Machine-learning estimates, not calculations

Formula  Symmetry  System  Functional  Result
InP  -  Ge on interstitial sites [0], zinc-blende  estimated HSE06  activation energy for migration 0.8 eV
CdTe  -  interstitial vanadium diffusion, charge state +2  surrogate hybrid DFT (HSE06)  migration barrier 1.02 eV
GaP  -  Pt_i with charge +1, zinc-blende  ML-HSE06  long-range migration barrier 0.58 eV
zinc-blende ZnTe  -  interstitially diffusing Mn in charge state +1  ML-estimated HSE06  diffusion barrier 0.49 eV
YF3  Pnma  interstitial B atoms with charge -1, orthorhombic  ML-estimated r2SCAN  kinetic barrier to long-range diffusion 1.18 eV
zinc-blende GaAs  -  S_int^-2  ML-estimated r2SCAN  hopping barrier for long-range diffusion 1 eV
3C-SiC  -  Ru atom at an interstitial site in the +4 charge state  estimated HSE06  kinetic barrier to long-range diffusion 3.7 eV
silicon  -  substitutional Cd on the Si sublattice diffusing with a Si vacancy carrying total charge +2  estimated r2SCAN  migration barrier 1.52 eV
ZnSe  F-43m  Cu atom at an interstitial site in the +2 charge state, zinc-blende  ML-estimated r2SCAN  migration enthalpy 0.35 eV
ZrO2  P21/c  vanadium migration by the interstitial mechanism, monoclinic, charge +5  ML-HSE  migration barrier 1.98 eV
hexagonal zinc monoxide  No. 186  interstitial vanadium diffusion, wurtzite, q=+4  ML-predicted r2SCAN  migration barrier 1.34 eV
BAs  -  mobile interstitial N [+3], zinc-blende  ML-HSE06  activation energy for migration 1.64 eV
SrTiO3  I4/mcm  interstitial Al atoms [+3], tetragonal  ML-r2SCAN  diffusion barrier 0.82 eV
fluorite CaF2  -  mobile interstitial Hf carrying total charge +2  surrogate HSE06  kinetic barrier to long-range diffusion 2.17 eV
TaC  -  Ga_C–V_C complex, rock-salt  surrogate r2SCAN  diffusion barrier 4.47 eV
In2O3  Ia-3  C migration by the vacancy mechanism, bixbyite, on O's site, paired with a vacancy of O, charge 0  ML-HSE06  long-range migration barrier 1.94 eV
TiO2  -  0 state of Mn interstitial, rutile  surrogate HSE06  migration barrier 0.73 eV
YOF  -  La_Y–V_Y complex carrying total charge -3, rhombohedral  surrogate HSE06  migration barrier 3.13 eV
Au  Fm-3m  N migration by the vacancy mechanism, fcc, on Au's site, paired with a vacancy of Au  estimated r2SCAN  diffusion barrier 0.49 eV
WSe2  P63/mmc  Sb on interstitial sites with charge +3, bulk 2H  estimated r2SCAN  kinetic barrier to long-range diffusion 1.58 eV
polar orthorhombic HfO2  -  P_O-V_O pair [+1]  surrogate HSE06  diffusion barrier 1.68 eV
β-Ga2O3  -  Hf atom at an interstitial site carrying total charge +2  ML-estimated HSE06  activation energy for migration 1.97 eV
wurtzite BeO  -  0 state of Ti on the Be site paired with a Be vacancy  surrogate HSE06  hopping barrier for long-range diffusion 2.34 eV
Rh  -  Rh-site K with an adjacent Rh vacancy, fcc  estimated r2SCAN  long-range migration barrier 2.18 eV